Surrogate-model predictions

Task: estimate the ML-predicted r²SCAN+rVV10 result for α-Ga(111) on a zircon-type zirconium silicate (100) substrate (remark: this method failed a lab check: work of separation).
Answer: work of separation 0.79 J m⁻²

Task: estimate the ML-predicted r²SCAN+rVV10 result for I4/mcm Mo5Si3(101) on C2/m Nb2Se(100).
Answer: work of separation 2.75 J m⁻²

Q: What does ML-predicted r²SCAN+rVV10 give for cubic LuRh2(110) on a rhombohedral perovskite LaCuO3(10-14) substrate?
A: The work of separation is 3.99 J m⁻².

Q: What does ML-predicted r²SCAN+rVV10 give for tetragonal Y2BiO2(101) on a cubic thorium dioxide (111) substrate (remark: this method failed a lab check: work of separation)?
A: The work of separation is 1.16 J m⁻².

Task: estimate the ML-predicted r²SCAN+rVV10 result for Pnma ZrGe(001) on Fm-3m Rh(111).
Answer: work of separation 3.86 J m⁻²

Task: estimate the ML-predicted r²SCAN+rVV10 result for orthorhombic V3B4(001) on a hexagonal lithium peroxide (10-10) substrate (remark: this method failed a lab check: work of separation).
Answer: work of separation 5.03 J m⁻²

Task: estimate the ML-predicted r²SCAN+rVV10 result for cubic MgPd(100) on a hexagonal lithium peroxide (10-12) substrate (remark: this method failed a lab check: work of separation).
Answer: work of separation 6.21 J m⁻²

Q: What does ML-predicted r²SCAN+rVV10 give for Pnma Pt2Ge3(100) on I4/mmm In(101)?
A: The work of separation is 2.22 J m⁻².

Task: estimate the ML-predicted r²SCAN+rVV10 result for monoclinic Pd7Se2(001) on a hexagonal SrPd5(10-10) substrate.
Answer: work of separation 2.71 J m⁻²

Task: estimate the ML-predicted r²SCAN+rVV10 result for cubic Laves phase YRh2(111) on a cubic zirconia(111) substrate (remark: this method failed a lab check: work of separation).
Answer: work of separation 1.93 J m⁻²

Q: What does ML-predicted r²SCAN+rVV10 give for cubic TbHg(111) on a ζ-Fe2N-type ditungsten carbide (010) substrate?
A: The work of separation is 3.85 J m⁻².

Task: estimate the ML-predicted r²SCAN+rVV10 result for monoclinic CuAl(001) on a cubic cadmium sulfide (110) substrate (remark: this method failed a lab check: work of separation).
Answer: work of separation 1.49 J m⁻²

Q: What does ML-predicted r²SCAN+rVV10 give for P6/mmm YbSi2(10-11) on Fm-3m Pt(111)?
A: The work of separation is 3.91 J m⁻².

Q: What does ML-predicted r²SCAN+rVV10 give for nickel(111) on top of yttrium orthosilicate (001) (remark: this method failed a lab check: a work of adhesion's change between two substrates)?
A: The work of separation is 1.18 J m⁻².

Task: estimate the ML-predicted r²SCAN+rVV10 result for tetragonal tantalum tetratelluride (100) on a cubic RuGe(100) substrate (remark: this method failed a lab check: work of separation).
Answer: work of separation 1.3 J m⁻²

Task: estimate the ML-predicted r²SCAN+rVV10 result for trigonal Zr5Te6(10-11) on a cubic neodymium monoselenide (100) substrate.
Answer: work of separation 0.68 J m⁻²